Surrogate-model predictions

Q: What does ML-HSE06 give for a vacant aluminum site paired with a copper interstitial in alpha-Al2O3 (remark: shallow levels aren't counted)?
A: The energy of the -1/-2 transition above the valence band top is 4.08 eV.